Surrogate-model predictions

As on Si's site next to interstitial C in alpha-quartz SiO2 (space group P3221) was studied in ML-predicted HSE (remark: shallow levels aren't counted), where its transition level ε(+1/0) measured from the VBM equals 3.79 eV.
Within surrogate HSE, the Cl$_{\mathrm{Si}}$–S$_{\mathrm{C}}$ pair in β-SiC (remark: shallow levels aren't counted) is found to have a transition level ε(+1/0) measured from the VBM of 2.1 eV.
Within ML-predicted HSE, the Mg$_{\mathrm{Al}}$–Nb$_{\mathrm{Al}}$ pair in alpha-Al$_{2}$O$_{3}$ (space group R$\bar{3}$c) (remark: shallow levels aren't counted) is found to have a transition level ε(0/−1) measured from the VBM of 5.53 eV.
The N$_{\mathrm{i}}$–Na$_{\mathrm{i}}$ pair in monoclinic HfO$_{2}$ (space group P2$_{1}$/c) was studied in ML-predicted HSE (remark: shallow levels aren't counted), where its transition level ε(+2/0) measured from the VBM equals 2.26 eV.
Within ML-HSE, the Ta$_{\mathrm{Zr}}$–Na$_{\mathrm{i}}$ pair in monoclinic ZrO$_{2}$ (remark: shallow levels aren't counted) is found to have a transition level ε(0/−1) measured from the VBM of 5.14 eV.
The P$_{\mathrm{Ga}}$–Ti$_{\mathrm{Ga}}$ pair in beta-Ga$_{2}$O$_{3}$ (space group C2/m) was studied in surrogate HSE (remark: shallow levels aren't counted), where its transition level ε(+3/+2) measured from the VBM equals 2.91 eV.
Within surrogate HSE, the Si$_{\mathrm{Cd}}$–Y$_{\mathrm{Cd}}$ pair in CdTe (remark: shallow levels aren't counted) is found to have a transition level ε(+3/+1) measured from the VBM of 1 eV.
The Be$_{\mathrm{In}}$–N$_{\mathrm{i}}$ pair in c-In$_{2}$O$_{3}$ was studied in ML-predicted HSE (remark: shallow levels aren't counted), where its transition level ε(+1/0) measured from the VBM equals 2 eV.